* CaPtO3(010) [Cmcm]/SrTiO3(100) [Pm-3m] heterojunction: ML-r2SCAN+rVV10 with HSE06 band edges valence offset (film less substrate) 0.62 eV
* Na2Se(111) [Fm-3m]/CrN(100) [Fm-3m] heterojunction: ML-r2SCAN+rVV10 with HSE06 band edges valence offset (film less substrate) -0.87 eV